Learned estimates of DFT results for possibly hypothetical materials

With ML-r2SCAN, we obtain for Rh2Si (C2) an electronic density of states at the Fermi level N(EF) of 0.673 per eV per atom.
With ML-r2SCAN, we obtain for Sc5GeC5 (P4/mmm) a net magnetization of 0.001 μ_B/atom.